Machine-learning estimates, not calculations

At the estimated r²SCAN+rVV10 level, a film of cubic YSb(100) on monoclinic SrAl$_4$O$_7$(001) (remark: this method failed a lab check: work of separation) shows a work of separation of 1.05 J/m².